Estimates for ideal, clean interfaces

Compound; Functional; Remark; Work of separation (WoS) [J/m^2]
P213 CoSi(111) on P63mc CdBr2(0001); ML-r²SCAN+rVV10; this method failed a lab check: work of separation; 0.46